The ML-estimated elastic stiffness constant C11 of K<sub>4</sub>Cl<sub>2</sub>O is 30.3 GPa (room temperature).
The ML-estimated elastic stiffness constant C11 of GdSeF [P4/nmm] is 206 GPa (room temperature).
The ML-estimated elastic stiffness constant C11 of the cadmium zinc selenide Cd<sub>0.1</sub>Zn<sub>0.9</sub>Se is 98 GPa (room temperature).
The ML-estimated elastic stiffness constant C11 of ordered K<sub>0.5</sub>Na<sub>0.5</sub>Cl is 37.3 GPa (room temperature).